Rough figures, taken from calculations and perturbed at random.

Turning to F-43m AlSb(110) on Fm-3m GeTe(100), the approximate r2SCAN+rVV10 with HSE06 band edges conduction offset (film less substrate) amounts to 0.58 eV.
The predicted conduction offset (film less substrate) for cubic PbS(100) grown on cubic MgAl<sub>2</sub>O<sub>4</sub>(100), using approximate r2SCAN+rVV10 with HSE06 band edges, is about -2.6 eV.
Within the approximate r2SCAN+rVV10 with HSE06 band edges approximation, the conduction offset (film less substrate) for orthorhombic RuSb<sub>2</sub>(101) grown on tetragonal BaTe<sub>2</sub>(112) takes the value -0.3 eV.
Method: approximate r2SCAN+rVV10 with HSE06 band edges; property: conduction offset (film less substrate); structure: tetragonal AlGaAs<sub>2</sub>(112) [zincblende (110)] grown on tetragonal CdZnTe<sub>2</sub>(100) [zincblende (110)]; value: 0.48 eV.
The approximate r2SCAN+rVV10 with HSE06 band edges value of the conduction offset (film less substrate) for orthorhombic SiSe<sub>2</sub>(010) grown on orthorhombic PbZrO<sub>3</sub>(001) is about -1.90 eV.
Property: conduction offset (film less substrate); system: P-31m CdAs2O6(10-11) on P-3m1 HfS2(0001); approximate r2SCAN+rVV10 with HSE06 band edges value: about -0.01 eV.
The value we adopt for the approximate r2SCAN+rVV10 with HSE06 band edges conduction offset (film less substrate) of rhombohedral Bi<sub>2</sub>Te<sub>2</sub>S(0001) grown on orthorhombic GeSe(001) is -1.67 eV.
Modelling cubic GaP(100) grown on orthorhombic InI(010) with approximate r2SCAN+rVV10 with HSE06 band edges, one finds that the conduction offset (film less substrate) is about 1.1 eV.
Note on tetragonal MgF<sub>2</sub>(101) grown on hexagonal MoSe<sub>2</sub>(0001): conduction offset (film less substrate) with approximate r2SCAN+rVV10 with HSE06 band edges is about 3.31 eV.
According to approximate r2SCAN+rVV10 with HSE06 band edges, the conduction offset (film less substrate) for cubic BeS(100) grown on cubic SrS(100) equals 1.52 eV.
With exchange and correlation described by approximate r2SCAN+rVV10 with HSE06 band edges, the conduction offset (film less substrate) for I-42m Cu2WS4(001) on P-3m1 Er2O2Se(01-11) (remark: 4f levels left out) is -2.81 eV.
For rhombohedral KNdTe<sub>2</sub>(10-11) grown on hexagonal CdSe(10-10) (remark: 4f levels left out), the conduction offset (film less substrate) expected from approximate r2SCAN+rVV10 with HSE06 band edges is about 0.5 eV.
When orthorhombic YScO<sub>3</sub>(110) grown on orthorhombic PbO(100) is treated with approximate r2SCAN+rVV10 with HSE06 band edges, the conduction offset (film less substrate) is 2.76 eV.
